Surrogate-model predictions.

1. KNa$_{2}$PO$_{4}$ (R32): ML-r²SCAN electronic dielectric permittivity ε$_{el}$ (r2SCAN meta-GGA) 2.27
2. YAcGaN$_{3}$ (yttrium actinium gallium nitride) (C2/c): ML-HSE high-frequency relative permittivity 6.61
3. ZnGeF$_{4}$ (P-1): ML-HSE high-frequency relative permittivity 2.68
4. BaHfGe3O9 (R-3): ML-r²SCAN electronic dielectric permittivity ε$_{el}$ (r2SCAN meta-GGA) 3.39
5. CPN$_{3}$ (Cmcm): ML-r²SCAN high-frequency relative permittivity 4.07
6. LiAsTeO$_{6}$ (P-42$_{1}$m): ML-HSE high-frequency relative permittivity 3.87
7. Mg$_{2}$Pt$_{3}$O$_{8}$ (magnesium platinum oxide) (C2/m): ML-r²SCAN high-frequency relative permittivity 5.54
8. Be3Ga7Ge3N13 (P63): ML-r²SCAN electronic dielectric permittivity ε$_{el}$ (r2SCAN meta-GGA) 5.20
9. magnesium iodide (P-3m1): ML-r2SCAN+U+rVV10 and HSE06 high-frequency relative permittivity 4.02
10. MnAlSi (P4/mmm): ML-r²SCAN electronic dielectric permittivity ε$_{el}$ (r2SCAN meta-GGA) 19.7
11. MgNiO$_{2}$ (magnesium nickel oxide) (Pmmn): ML-r²SCAN high-frequency relative permittivity 4.21
12. AgGaAl4S8 (P-42m): ML-HSE high-frequency relative permittivity 4.72
13. CuAlSi$_{2}$N$_{4}$ (I-4): ML-r²SCAN electronic dielectric permittivity ε$_{el}$ (r2SCAN meta-GGA) 5.10
14. Li8TaNb7O24 (R3): ML-HSE high-frequency relative permittivity 4.46
15. cesium hexafluoroniobate (R-3): ML-r²SCAN high-frequency relative permittivity 2.14
16. ScAl8BCl8O10 (P1): ML-r²SCAN high-frequency relative permittivity 2.61
17. CaCdSi6Bi8O26 (P41): ML-r2SCAN and HSE06 high-frequency relative permittivity 4.00
18. CaLaRh$_{3}$O$_{7}$ (calcium lanthanum rhodium oxide) (P2$_{1}$): ML-HSE high-frequency relative permittivity 6.64
19. Sr$_{2}$NbN$_{3}$ (strontium niobium nitride) (P4$_{2}$/mnm): ML-r²SCAN electronic dielectric permittivity ε$_{el}$ (r2SCAN meta-GGA) 5.46
20. AgGeSbS$_{3}$ (P2$_{1}$/c): ML-HSE high-frequency relative permittivity 8.3
21. Ca$_{3}$GeO$_{5}$ (I4/mcm): ML-r²SCAN electronic dielectric permittivity ε$_{el}$ (r2SCAN meta-GGA) 3.36
22. BaNi$_{2}$GeI$_{4}$O$_{15}$ (P3): ML-HSE high-frequency relative permittivity 3.64
23. K3SbS4 (Pnma): ML-r2SCAN and r2SCAN+rVV10 high-frequency relative permittivity 3.67
24. PbZn$_{2}$(HAsO$_{3}$)$_{3}$ (R3m): ML-r2SCAN+U and HSE06 high-frequency relative permittivity 3.30